Machine-learned estimates follow: all values approximate what the named method would give, and none is a calculation or measurement. Some random noise has been added.

Property: relaxed separation work; system: Ir(001) deposited over 11.5 atoms/nm² of O on LaAlO3(11-20) (rhombohedral perovskite structure) (remark: this method failed a lab check: a work of adhesion's change between two substrates); ML-r²SCAN+rVV10 value: 0.9 J/m².
Going by ML-r2SCAN, the interfacial segregation energy (energy at the preferred interface site, taking the semiconductor interior as zero) for the In_Si substitutional defect placed at the CaGe2 (CaSi2 type)-on-Si(111) interface (remark: an idealized interface) should be about -0.5 eV.
This section concerns a defect pair of oxygen at the arsenic position and interstitial tantalum in cubic BAs (F-43m), whose binding energy (positive if they attract) (between neutral defects) in ML-HSE06 is about 3.5 eV.
With exchange and correlation described by ML-HSE06, the binding energy (positive if they attract) (between neutral defects) for an O-site vacancy neighboring Na at an interstitial site in HfSiO4 (hafnium(IV) silicate) (I41/amd) is 1.77 eV.
The short answer is that the ML-r²SCAN+rVV10 relaxed work of separation (cost per unit area of detaching the film, with the impurity on the more favourable face) for the Na(110)/B-terminated ZrB2(0001) (aluminium diboride structure) junction incorporating 3.8 atoms of N per square nanometre (remark: this method has passed no lab check, and failed one on pairs that react) is 1.54 J/m².
Our ML-r2SCAN estimate of the relaxed film-substrate work of separation for Os(0001) on YF3(001) (β-YF3 structure) with Mn at an areal density of 10.3 nm^-2 trapped beneath the film (remark: not checked against measurements) is about 1.4 J/m².
The ML-r2SCAN functional places the work of separation for the Fe(110)/NaCl(110) (rock salt structure) junction incorporating 3.0 Cl atoms per square nanometre (remark: not checked against measurements) at 0.02 J/m².
The ML-r2SCAN number for the segregation energy (energy change on moving the dopant from inside the semiconductor to its most stable interface site) of a substitutional P atom at an interface site in the Mo3Ge (A15)/Si(110) stack (remark: an idealized interface) is -0.7 eV.
Question: For an extra Hf atom between lattice sites trapped by a single NV defect in diamond cubic elemental silicon, what is the trap binding energy (last interstitial only, all species neutral, positive if trapped) in ML-HSE06? Answer: 4.9 eV.
